ML estimates for possibly hypothetical materials (not calculations).

When amorphous Si47Sr35Ta18 oxide is calculated with ML-HSE (remark: a learned potential made the glass), the predicted gap with tail states is 5.24 eV.